Machine-learning estimates, not calculations

Task: estimate the ML-r2SCAN+rVV10 result for TmTl(100)/Nb6C5(110).
Answer: work of separation 3.43 J/m²

Task: estimate the ML-r2SCAN+rVV10 result for YIr2(111)/PrB6(111).
Answer: work of separation 2.94 J/m²

Task: estimate the ML-r2SCAN+rVV10 result for Zr2InN(0001)/Hf(10-10).
Answer: work of separation 3.59 J/m²

Q: What does ML-r2SCAN+rVV10 give for Fm-3m La(111) on 6H SiC(10-10) (remark: this method failed a lab check: work of separation)?
A: The work of separation is 3.54 J/m².

Q: What does ML-r2SCAN+rVV10 give for Fm-3m LaH2(111) on P63/mmc NiSb(10-10)?
A: The work of separation is 1.47 J/m².

Q: What does ML-r2SCAN+rVV10 give for Cu3Al(100)/ZrB12(111)?
A: The work of separation is 4.13 J/m².

Q: What does ML-r2SCAN+rVV10 give for W2C(101)/CsAgO(110) (remark: this method failed a lab check: work of separation)?
A: The work of separation is 0.89 J/m².

Q: What does ML-r2SCAN+rVV10 give for CsGeI3(11-20)/tetragonal GeO2(100)?
A: The work of separation is 0.3 J/m².